ML estimates (not first-principles results)

Ti₃V₉Ga₃₂SnB₃ (space group P6/mmm) by ML-DFT-r2SCAN => interband ε2 (3 eV) 22.7
YZn₂ (space group Imma) by ML-DFT-r2SCAN => interband ε2 (3 eV) 8.0
La₂CuAg (space group Pmn2₁) by ML-DFT-r2SCAN => interband ε2 (3 eV) 8.3
Si3Ag (space group Pm-3m) by ML-DFT-r2SCAN => interband ε2 (3 eV) 18.8
ZrS₅ (space group Cmcm) by ML-r2SCAN+rVV10 => interband ε2 (3 eV) 5.32
YNiZn (space group Pnma) by ML-DFT-r2SCAN => interband ε2 (3 eV) 11.6
Ca₅Ge₆Pt₁₂Au₂ (space group Fm-3m) by ML-DFT-r2SCAN => interband ε2 (3 eV) 10.4
Y₃MgZn₂InGeRh (space group Amm2) by ML-DFT-r2SCAN => interband ε2 (3 eV) 13.5
NpV₂Co₂ (space group I4/mmm) by ML-DFT-r2SCAN => interband ε2 (3 eV) 21.5
PdPt₃Au (space group C2/m) by ML-DFT-r2SCAN => interband ε2 (3 eV) 10.6
Y₂Ti₅Ga₅ (space group Pc) by ML-DFT-r2SCAN => interband ε2 (3 eV) 12.9
LaPtThN₃ (space group P-1) by ML-DFT-r2SCAN => interband ε2 (3 eV) 6.51
Ba5Mg10Zn3Cd2Sb5 (space group P21/m) by ML-DFT-r2SCAN => interband ε2 (3 eV) 14.6
CuSb (space group P63/mmc) by ML-DFT-r2SCAN => interband ε2 (3 eV) 6.68
SrTm2Cu2Si9Ir3 (space group C2) by ML-DFT-r2SCAN => interband ε2 (3 eV) 15.7
Sr2CoPdGa4 (space group Amm2) by ML-DFT-r2SCAN => interband ε2 (3 eV) 9.4